Calculated results with some random noise added

{"formula": "monoclinic HfO2", "case": "F_O center", "xc": "approximate HSE06", "(-1/0) charge transition level above the VBM [eV]": 5.51}
{"formula": "rutile GeO2", "case": "Sb_Ge-V_Ge complex", "xc": "approximate HSE06", "remark": "the host may rearrange around Sb_Ge–v_Ge(0)", "(-2/0) charge transition level above the VBM [eV]": 1.22}
{"formula": "bixbyite In2O3", "sg": "Ia-3", "case": "Zn on In's site next to Zn on In's site", "xc": "approximate HSE06", "remark": "the host may rearrange around Zn_In–Zn_In(+1)", "(0/+1) charge transition level above the VBM [eV]": 0.55}
{"formula": "diamond (C)", "case": "Al_C-C_i complex", "xc": "approximate HSE06", "(-2/-1) charge transition level above the VBM [eV]": 3.95}
{"formula": "monoclinic O2Zr", "sg": "P21/c", "case": "Ge_Zr center", "xc": "approximate HSE06", "(-2/0) charge transition level above the VBM [eV]": 3.53}
{"formula": "cubic O3Sc2", "case": "Si_Sc-Zr_Sc complex", "xc": "approximate HSE06", "(-2/-1) charge transition level above the VBM [eV]": 5.25}
{"formula": "α-Al2O3", "sg": "R-3c", "case": "C_O-Ti_Al complex", "xc": "approximate HSE06", "(-1/0) charge transition level above the VBM [eV]": 3.73}
{"formula": "α-quartz SiO2", "sg": "P3221", "case": "Sn on Si's site next to a vacancy of Si", "xc": "approximate HSE06", "remark": "Sn_Si–v_Si(0) may not be converged; Sn_Si–v_Si(-1) can rearrange into a lower defect; Sn_Si–v_Si can rearrange into a lower defect", "(-1/0) charge transition level above the VBM [eV]": 3.16}
{"formula": "antiferrodistortive O3SrTi", "case": "Mg_Ti-H_i complex", "xc": "approximate HSE06", "remark": "sensitive to the host's soft mode; the perfect host can distort, which the reference lacks; the host may rearrange around Mg_Ti–H_i(+1)", "(-1/+1) charge transition level above the VBM [eV]": 0.5}
{"formula": "Si", "case": "Bi_Si-C_i complex", "xc": "approximate HSE06", "remark": "the host may rearrange around Bi_Si–C_i(0)", "(0/+1) charge transition level above the VBM [eV]": 0.57}
{"formula": "β-N4Si3", "sg": "P63/m", "case": "H_i-H_i complex", "xc": "approximate HSE06", "(0/+2) charge transition level above the VBM [eV]": 1.81}
{"formula": "monoclinic ordered Hf0.5Zr0.5O2", "sg": "Pc", "case": "F_O-Sr_Hf complex, modeled as an ordered alloy", "xc": "approximate HSE06", "remark": "the host may rearrange around F_O–Sr_Hf(+1)", "(-1/+1) charge transition level above the VBM [eV]": 1.64}
{"formula": "4H-SiC", "sg": "P63mc", "case": "N on C's site next to interstitial N", "xc": "approximate HSE06", "(0/+1) charge transition level above the VBM [eV]": 1.08}
{"formula": "SeZn", "case": "V_Zn center", "xc": "approximate HSE06", "(-1/0) charge transition level above the VBM [eV]": 0.72}
{"formula": "diamond-cubic Ge", "sg": "Fd-3m", "case": "Al on Ge's site next to S on Ge's site", "xc": "approximate HSE06", "(-1/0) charge transition level above the VBM [eV]": -0.02}
{"formula": "monoclinic Ga2O3", "case": "C_O-Cl_O complex", "xc": "approximate HSE06", "(-1/+1) charge transition level above the VBM [eV]": 3.94}